Estimates for ideal, clean interfaces

P63/mmc Pt2B(0001) on F-43m AlAs(111)A / estimated r2SCAN+rVV10 (remark: this method failed a lab check: work of separation) / work of separation W_sep: 2.27 J/m^2
P42/mnm IrO2(110) on F-43m BP(100) / estimated r2SCAN+rVV10 (remark: this method failed a lab check: work of separation) / work of separation W_sep: 3.5 J/m^2
face-centered cubic Pd(111)/tetragonal SrCu2O2(100) / estimated r2SCAN+rVV10 (remark: this method failed a lab check: work of separation) / work of separation W_sep: 1.76 J/m^2
rhombohedral RbHoS2(10-14)/tetragonal Th2N2Te(103) / estimated r2SCAN+rVV10 / work of separation W_sep: 1.04 J/m^2
orthorhombic IrSi(011)/hexagonal Pt2Ge(10-10) / estimated r2SCAN+rVV10 / work of separation W_sep: 2.97 J/m^2
Fm-3m Co2MnAl(100) on Cmcm YGe3(010) / estimated r2SCAN+rVV10 / work of separation W_sep: 4.07 J/m^2
Fm-3m ScSe(100) on Fd-3m MgIn2S4(100) / estimated r2SCAN+rVV10 (remark: this method failed a lab check: work of separation) / work of separation W_sep: 1.09 J/m^2
hexagonal Ti2AlC(0001)/rhombohedral MgPSe3(0001) / estimated r2SCAN+rVV10 (remark: this method failed a lab check: work of separation) / work of separation W_sep: 3.26 J/m^2
P21/m Ta2Se3(10-1) on P-31c Ti6O(10-10) / estimated r2SCAN+rVV10 / work of separation W_sep: 2.1 J/m^2
P63/mmc La(0001) on P21/m Ta2Se3(10-1) / estimated r2SCAN+rVV10 / work of separation W_sep: 1.72 J/m^2
orthorhombic SrSn(111)/tetragonal CuAlSe2(110) / estimated r2SCAN+rVV10 (remark: this method failed a lab check: work of separation) / work of separation W_sep: 1.07 J/m^2
cubic ZnGa2O4(111)/monoclinic As2Te3(100) / estimated r2SCAN+rVV10 / work of separation W_sep: 0.8 J/m^2
Cmcm SrSn(001) on P6/mmm YCo5(11-21) / estimated r2SCAN+rVV10 / work of separation W_sep: 2.17 J/m^2
hexagonal MoP(10-10)/tetragonal Mn2Au(110) / estimated r2SCAN+rVV10 / work of separation W_sep: 2.79 J/m^2
Aem2 Ta3S2(010) on P-3m1 Ta2C(0001) / estimated r2SCAN+rVV10 / work of separation W_sep: 2.14 J/m^2
cubic TiW(100) [bcc (100)]/cubic LaMg2(110) / estimated r2SCAN+rVV10 / work of separation W_sep: 2.34 J/m^2